# A fitted model's guesses (not first-principles results)

MgCdZn$_{2}$Te$_{4}$ in I$\bar{4}$2m, No. 121, Mg-site vacancy by ML-HSE06 (remark: further charges may be stable) -> transition level ε(0/1-) measured from the VBM 0.58 eV
FrCsCaH$_{4}$ in I4mm, No. 107 by ML-r2SCAN -> electron band mass 0.65 m_0
Ta$_{5}$NbMo$_{6}$ in Immm, No. 71, (114)-oriented surface by ML-r2SCAN -> E$_{ad}$ of O using r²SCAN -2.43 eV
TiAl(101) on HfO2(210) (polar orthorhombic hafnia structure) by ML-r2SCAN+rVV10 (remark: this method failed a lab check) -> reversible work per unit area to separate the interface into two free surfaces 1.67 J/m2
Ca$_{2}$Ge$_{7}$O$_{16}$ in P$\bar{4}$b2, No. 117, As dopant on a Ge site by ML-r2SCAN with HSE06 band edges (remark: further charges may be stable) -> transition level ε(0/1-) measured from the VBM 3.81 eV
NbV$_{5}$Mo$_{4}$ in P4/mmm, No. 123 by ML-r2SCAN -> bare plasma frequency ω$_{pl}$ 6.59 eV
CsYMnI6 in P312 by ML-r2SCAN+U+rVV10 -> hole effective mass 4.3 m_0
Sc$_{5}$SeTe$_{5}$ in C2/m, No. 12, single Te ↔ Se site swap, charge: 0 by ML-r2SCAN -> formation energy of a pair of neighbouring anti-site defects -0.08 eV
Fm-3m NaF(100) on R3m BaTiO3(11-20) by ML-r2SCAN+rVV10 with HSE06 band edges -> valence band step from BaTiO$_{3}$ to NaF -2.56 eV
ErSi on α-Ga2O3(0001) by ML-r2SCAN with HSE06 band edges (remark: this method failed a lab check; 4f levels left out) -> φ$_{Bn}$ -0.02 eV
NiZr on amorphous HfO2 by ML-r2SCAN (remark: a learned potential made the glass) -> work of separation W$_{sep}$ without relaxation 3.29 J/m2
TiSi deposited on AlAs(001) by ML-r2SCAN -> interface energy E$_{int}$ 1.09 J/m2
film of C2/m PaOBr$_{3}$(001) on Pna2$_{1}$ CdP$_{2}$(100), coincidence cell 2 by ML-r2SCAN+rVV10 (remark: this method failed a lab check) -> work per unit area to separate the interface into two free surfaces 0.23 J/m2
Fm$\bar{3}$m LaP(100)/Fm$\bar{3}$m SrO(100) heterointerface by ML-r2SCAN+rVV10 with HSE06 band edges -> valence band step from SrO to LaP 2.58 eV
MgIr$_{6}$Fe$_{7}$ in R$\bar{3}$, No. 148 by ML-r2SCAN -> estimated bandgap energy 0.00 eV
Tl$_{3}$O$_{4}$Cl in Cc, No. 9, (10$\bar{1}$)-oriented surface by ML-r2SCAN -> surface energy 0.46 J/m2